Calculated results with some random noise added

1. diamond cubic Si (Fd-3m), complex of Zn at a Si site and a Fe atom at an interstitial site: approximate HSE06 complex binding energy with E_F at the conduction band's bottom 1.02 eV
2. polar orthorhombic HfO2, C_O-Ta_Hf pair: approximate HSE06 (remark: the host may rearrange around C_O–Ta_Hf(+5); the host may rearrange around C_O(+4)) complex binding energy, C_O(+4) + Ta_Hf(+1) → C_O–Ta_Hf(+5) -0.07 eV
3. low quartz (SiO2), nearest-neighbor pair of an O vacancy and a vacancy on the O site: approximate HSE06 binding energy (attraction positive) for v_O(-1) + v_O(0) → v_O–v_O(-1) 0.78 eV
4. cubic diamond (C), Sn_C-H_i pair: approximate HSE06 defect-pair binding energy for Sn_C(0) + H_i(0) → Sn_C–H_i(0) 0.18 eV